Bi on As's site in SrGa2As2 (P2/m) was studied in ML-DD-RSH-CAM (remark: further charges may be stable), where its transition level above valence band (+1/0) equals 0.01 eV.

Within ML-r2SCAN with HSE06 band edges, Al on Mg's site in MgBeSn2P4 (I-4) (remark: further charges may be stable) is found to have a transition level above valence band (+1/0) of 1.86 eV.